Crystal & Symmetry & Method & Total (electronic + ionic) dielectric constant \\
\hline
trigonal Ho$_{3}$Sc$_{4}$HW$_{3}$O$_{19}$ & P$\bar{3}$1c & ML-DFT-r2SCAN & 27.1 \\
hexagonal Mg$_{2}$Mn$_{3}$O$_{8}$ & P6$_{3}$mc & ML-r2SCAN+U and HSE06 & 11.8 \\